# Learned estimates of DFT results for possibly hypothetical materials (not calculations)

We ran ML-DFT (r2SCAN) on Cl2 N2 Sc1 Sr3 (Cm) and found that its predicted E_gap is 0.00 eV.